Surrogate-model predictions

Within ML-estimated r²SCAN+rVV10, Pnma SrNbO3(100) on P63/mmc Mg(0001) is found to have a W_sep of 1.09 J/m2.

Within ML-estimated r²SCAN+rVV10, P63/mmc Co(0001) on P63/mcm Ti5Si3(0001) is found to have a W_sep of 4.35 J/m2.

a NbTe2(10-1)/BaTiF6(01-12) junction was studied in ML-estimated r²SCAN+rVV10 (remark: this method failed a lab check: work of separation), where its W_sep equals 0.22 J/m2.

Fm-3m Co2MnGa(110) on P-3m1 Co2AlSi2(11-20) was studied in ML-estimated r²SCAN+rVV10, where its W_sep equals 3.93 J/m2.

Cmcm ZrSi(010) on I-42d SiO2(100) was studied in ML-estimated r²SCAN+rVV10 (remark: this method failed a lab check: work of separation), where its W_sep equals 1.62 J/m2.

a VRh3(100)/Si(100) junction was studied in ML-estimated r²SCAN+rVV10 (remark: this method failed a lab check: work of separation), where its W_sep equals 5.4 J/m2.

Within ML-estimated r²SCAN+rVV10, a ScRh3(110)/Al(100) junction is found to have a W_sep of 5.2 J/m2.

a TiN(100)/NaMgAs(101) junction was studied in ML-estimated r²SCAN+rVV10 (remark: this method failed a lab check: work of separation), where its W_sep equals 0.85 J/m2.

P63/mmc ZrNi3(0001) on Fm-3m PbSe(100) was studied in ML-estimated r²SCAN+rVV10 (remark: this method failed a lab check: work of separation), where its W_sep equals 1.85 J/m2.

Within ML-estimated r²SCAN+rVV10, a TaN(10-10) [P-6m2]/BaSnO3(100) junction (remark: this method failed a lab check: work of separation) is found to have a W_sep of 2.17 J/m2.

Within ML-estimated r²SCAN+rVV10, a Ru7B3(0001)/Zr2Se(010) junction is found to have a W_sep of 4.37 J/m2.

a NbSe2(0001)/cubic HfO2(111) junction was studied in ML-estimated r²SCAN+rVV10 (remark: this method failed a lab check: work of separation), where its W_sep equals 0.53 J/m2.

Within ML-estimated r²SCAN+rVV10, P6/mmm LaCu2(10-11) on P63/mmc LaSeF(10-12) (remark: this method failed a lab check: work of separation) is found to have a W_sep of 1.53 J/m2.

Within ML-estimated r²SCAN+rVV10, a SrSn(010)/MoP(10-11) junction is found to have a W_sep of 1.57 J/m2.

Within ML-estimated r²SCAN+rVV10, a Pt(111) coating on Ta2Si(101) (remark: this method has passed no lab check, and failed one on pairs that react) is found to have a W_sep of 5.17 J/m2.

Within ML-estimated r²SCAN+rVV10, Sn(100) on Sr-ended SrHfO3(101) (orthorhombic perovskite structure) (remark: this method failed a lab check: a work of adhesion's change between two substrates) is found to have a W_sep of 0.78 J/m2.

Within ML-estimated r²SCAN+rVV10, a FeNi3(110)/Na(110) junction is found to have a W_sep of 1.61 J/m2.

Within ML-estimated r²SCAN+rVV10, a KH(110)/KMgF3(110) junction is found to have a W_sep of 0.7 J/m2.

a SrF2(111)/NaH(100) junction was studied in ML-estimated r²SCAN+rVV10, where its W_sep equals 0.36 J/m2.

Within ML-estimated r²SCAN+rVV10, P63/mmc Ti2AlN(0001) on F-43m HfPdSn(110) (remark: this method failed a lab check: work of separation) is found to have a W_sep of 4.09 J/m2.

a SrSn(010)/Ga(100) junction was studied in ML-estimated r²SCAN+rVV10, where its W_sep equals 1.1 J/m2.

a V(100)/Sr4P2O(001) junction was studied in ML-estimated r²SCAN+rVV10 (remark: this method failed a lab check: work of separation), where its W_sep equals 1.37 J/m2.

a TiTe2(0001)/LaSn3(100) junction was studied in ML-estimated r²SCAN+rVV10, where its W_sep equals 1.1 J/m2.

Within ML-estimated r²SCAN+rVV10, W(110) on TiSi(001) (FeB structure) (remark: this method has passed no lab check, and failed one on pairs that react) is found to have a W_sep of 3.98 J/m2.